Rough figures, taken from calculations and perturbed at random.

Going by approximate HSE06 + spin-orbit coupling, the hole barrier from the first layer into the second for the In$_{0.25}$Ga$_{0.75}$As$_{0.8125}$P$_{0.1875}$–In$_x$Ga$_{1-x}$As (x = 0.1875) heterointerface grown on GaAs(110) should be about -0.08 eV.
System: BN(0001) (P6$_3$/mmc) contacted by Nb$_3$Pt(111) (Pm-3n) (remark: this method failed a lab check: a barrier's change between two metals on one substrate); functional: approximate r²SCAN+rVV10 with HSE06 band edges; electron barrier: 1.67 eV.
The approximate r²SCAN result for the activation energy of diffusion of Vac$_{Rh}$-mediated Sn$_{Rh}$ diffusion in rhodium (#225, fcc) is 4.0 eV.
Approximate r²SCAN predicts the segregation energy (from the interior of In0.5Ga0.5As) for interstitial Cu at the In$_{0.5}$Ga$_{0.5}$As/InP(001) interface (sheet concentration of 1.43×10¹⁴ atoms/cm²) to be about -0.02 eV.
The approximate r²SCAN+rVV10 with HSE06 band edges value of the valence offset (film less substrate) for Fd-3m C(100) on P63mc CdS(10-10) is about 0.45 eV.
With approximate r²SCAN+rVV10 with HSE06 band edges, the valence offset (film less substrate) for the SrZrN$_2$(10-14) (R-3m)/CuPN$_2$(110) (I-42d) heterointerface is about 0.0 eV.
Method: approximate r²SCAN; property: lowest energy found relative to the nearest pair (charge +1, 4.7 Å apart); structure: a pair made of a titanium substitutional on magnesium and a nitrogen substitutional on oxygen in rocksalt magnesium oxide; value: 1.52 eV.
If approximate r²SCAN is used for Vac$_{Ta}$-mediated W$_{Ta}$ diffusion in tantalum (#229, bcc), the resulting activation energy of diffusion is about 4.75 eV.
The approximate r²SCAN value of the segregation energy (from the interior of GaAs) for Ge replacing Ga or In at the interface of In$_{0.5}$Ga$_{0.5}$P grown on GaAs(001) (sheet concentration of 1.56×10¹⁴ atoms/cm²) is about 0.0 eV.
The conduction offset (film less substrate) obtained with approximate r²SCAN+rVV10 with HSE06 band edges for the MgS(100) (Fm-3m)/SrMoO$_4$(001) (I4$_1$/a) heterointerface is about 1.41 eV.
Modelling the In$_{0.25}$Ga$_{0.75}$N/GaN(0001) heterojunction with approximate HSE, one finds that the conduction band offset (In0.25Ga0.75N less GaN) is -0.5 eV.
With exchange and correlation described by approximate HSE, the transition level below conduction band (+2/+1) for a pair made of a zinc substitutional on aluminum and a zinc substitutional on aluminum in sapphire (alumina) is 7.6 eV.
Estimated electron barrier from the first layer into the second for β-AlIn0.5Ga0.5O3/β-Ga2O3 on β-Ga2O3(−201) (approximate dielectric-dependent hybrid + spin-orbit coupling): -0.43 eV.
Evaluating the hole barrier from the lower sheet into the upper for a PtSSe/PtTe$_2$ heterobilayer (remark: this method failed a lab check: barrier for holes) with approximate r²SCAN+rVV10 with HSE06 band edges gives 1.3 eV.
For P42/nmc Nb4O5(100) on F-43m GaAs(110) (remark: this method failed a lab check: a barrier's change between two metals on one substrate), the approximate r²SCAN+rVV10 with HSE06 band edges electron barrier is about 1.15 eV.
With approximate r²SCAN+rVV10 with HSE06 band edges, the electron barrier for CaGa$_4$O$_7$(100) (C2/c) contacted by Ir(111) (Fm-3m) (remark: this method failed a lab check: a barrier's change between two metals on one substrate) is 2.0 eV.
What does approximate PBE0 give for the transition level above valence band (+3/+2) of a pair made of an oxygen vacancy defect and a titanium substitutional on magnesium in rocksalt magnesium oxide? about 3.07 eV.
